Compound; Symmetry; System; Method; Result
RbNiF3; #194; -; ML-r2SCAN+U; estimated minimum direct band gap 5.1 eV
C12H15Zr3As2; #9; -; ML-r2SCAN+SOC; spin splitting ΔCB 2 meV
MgCu5; #65; -; ML-r2SCAN; interband part of Im ε(ω) at a photon energy of 1.5 eV 2.6
Sc4Ga2PtIn; R-3m; -; ML-r2SCAN; solar absorptance αs (opaque) 46 %
LaHO; #2; -; ML-r2SCAN+rVV10 shifted to the HSE06 gap; double refraction for 589 nm light 0.05
Sr6Mg3Pt2Au14; #164; -; ML-r2SCAN; imaginary relative permittivity (2nk) at 633 nm 14
RbNaZn3S4; Cm; -; ML-r2SCAN+rVV10; crystal binding energy relative to isolated atoms 3.2 eV/atom
YScV2O8; #119; temp. 300 K; ML-r2SCAN; median heat-carrier lifetime 1.6 ps
YV(GeO4)2; I-4m2; -; ML-r2SCAN; slope of Eg versus pressure 20 meV/GPa
AgNbS3; #62; -; ML-r2SCAN; effective longitudinal optical phonon frequency 27 meV
YPO4; #14; -; ML-r2SCAN shifted to the HSE06 gap; maximum theoretical PV efficiency for a 0.5-micrometer-thick absorber (direct absorption only) 0 %
F-43m BeSe(110) on Cmcm Ta3N5(110); -; -; ML-r2SCAN+rVV10 with HSE06 band edges; conduction band discontinuity ΔEc (positive if higher in BeSe) 2.0 eV
BiSc3O6; #13; -; ML-r2SCAN; estimated spin-orbit-corrected direct band-gap energy 2.8 eV
orthorhombic ScAlN2 (010) [wurtzite (10-10)] covered by orthorhombic W2C (010), coincidence cell 3; -; -; ML-r2SCAN+rVV10; dipole potential step across the interface 2.5 eV
Ba8ZnGa2; #12; -; ML-r2SCAN; bulk-to-shear modulus ratio 1.8
Fe3Cr2Ti3O12; #9; -; ML-r2SCAN+U; Debye temperature TD 600 K